Estimated by a model fitted to DFT

With ML-estimated HSE06, we obtain for the Na–Si complex (Na_Zn–Si_S) in zinc-blende ZnS (F-43m, #216) (remark: shallow levels aren't counted) a transition level below conduction band (-2/-3) of 0.42 eV.
Calculations on the Al–vacancy complex (Al_Hf–V_Zr) in monoclinic HfZrO₄ (HZO) (Pc, #7) (an ordered alloy) with ML-estimated HSE06 (remark: shallow levels aren't counted) yield a transition level below conduction band (-1/-3) of 3.71 eV.
Calculations on the Ba–I complex (Ba_Mg–I_O) in MgO (magnesium oxide) with ML-HSE06 (remark: shallow levels aren't counted) yield a transition level below conduction band (+2/+1) of 5.87 eV.
Calculations on the Ga–Li complex (Ga_O–Li_Al) in α-alumina (R-3c, #167) with ML-HSE06 (remark: shallow levels aren't counted) yield a transition level below conduction band (+1/-1) of 4.28 eV.
Calculations on the K–vacancy complex (K_Cd–V_Cd) in CdTe (cadmium telluride) with surrogate HSE06 (remark: shallow levels aren't counted) yield a transition level below conduction band (0/-1) of 1.43 eV.
Calculations on Nb on Al's site next to interstitial Cr in wurtzite AlN (P63mc) with ML-HSE06 (remark: shallow levels aren't counted) yield a transition level below conduction band (0/-1) of 0.62 eV.
With surrogate HSE06, we obtain for the Cd–Y complex (Cd_Sn–Y_Sn) in α-tin monoxide (P4/nmm, #129) (remark: shallow levels aren't counted) a transition level below conduction band (+1/-1) of 0.41 eV.
Calculations on the Cl–S complex (Cl_O–S_O) in baddeleyite (zirconia) with ML-HSE06 (remark: shallow levels aren't counted) yield a transition level below conduction band (+5/+3) of 3.9 eV.
Calculations on the S–Cl complex (S_Sb–Clᵢ) in GaSb (gallium antimonide) with ML-HSE06 (remark: shallow levels aren't counted) yield a transition level below conduction band (+2/0) of 0.59 eV.
Calculations on the C–Ti complex (C_As–Ti_B) in zinc-blende boron arsenide with ML-HSE06 (remark: shallow levels aren't counted) yield a transition level below conduction band (0/-1) of 0.33 eV.
With surrogate HSE06, we obtain for the Mg–Se complex (Mg_La–Se_O) in A-type lanthanum oxide (remark: shallow levels aren't counted) a transition level below conduction band (+3/+1) of 3.94 eV.
Calculations on the Al–Ge complex (Al_Zn–Ge_Zn) in ZnSe (zinc selenide) with ML-HSE06 (remark: shallow levels aren't counted) yield a transition level below conduction band (+3/+1) of 1.39 eV.
Calculations on the Al–H complex (Al_Ga–Hᵢ) in GaP (gallium phosphide) with ML-estimated HSE06 (remark: shallow levels aren't counted) yield a transition level below conduction band (+1/-1) of 1.02 eV.
Calculations on the H–Ni complex (Hᵢ–Niᵢ) in 2H-molybdenum disulfide with estimated HSE06 (remark: shallow levels aren't counted) yield a transition level below conduction band (0/-1) of 0.21 eV.
With ML-predicted HSE06, we obtain for Al on Si's site next to Au on Si's site in diamond cubic Si (Fd-3m) (remark: shallow levels aren't counted) a transition level below conduction band (-1/-2) of 0.05 eV.
Calculations on the B–Na complex (B_Si–Na_Si) in orthorhombic Si₂N₂O (disilicon dinitride oxide) (Cmc2₁, #36) with surrogate HSE06 (remark: shallow levels aren't counted) yield a transition level below conduction band (-1/-2) of 4.42 eV.
Calculations on the B–K complex (B_Si–K_Si) in alpha-quartz silica with ML-predicted HSE06 (remark: shallow levels aren't counted) yield a transition level below conduction band (-1/-2) of 4.8 eV.
With ML-HSE06, we obtain for Si on Ga's site next to interstitial F in β-Ga2O3 (C2/m) (remark: shallow levels aren't counted) a transition level below conduction band (+1/0) of 3.24 eV.
With ML-HSE06, we obtain for O on C's site next to Pd on C's site in 4H-SiC (P63mc) (remark: shallow levels aren't counted) a transition level below conduction band (+1/0) of 1.46 eV.
With ML-estimated HSE06, we obtain for the Al–N complex (Al_Hf–Nᵢ) in monoclinic hafnium oxide (remark: shallow levels aren't counted) a transition level below conduction band (+4/+2) of 5.26 eV.
Calculations on the Cl–vacancy complex (Cl_N–V_N) in c-boron nitride with ML-estimated HSE06 (remark: shallow levels aren't counted) yield a transition level below conduction band (+2/+1) of 3.28 eV.